A fitted model's guesses for possibly hypothetical materials (not calculations).

Ca in Cu at 750 K by ML-r2SCAN → free energy of grain boundary segregation -1.34 eV
Ru alloyed with Sb (T = 450 K) by ML-r2SCAN → free energy of grain boundary segregation -0.80 eV